Machine-learning estimates, not calculations

| compound | space group | system | functional | neutral complex dissociation energy [eV] |
|---|---|---|---|---|
| 2H-WS2 | P63/mmc | complex of Si in place of one W atom and a H atom at an interstitial site | ML-HSE06 | 2.02 |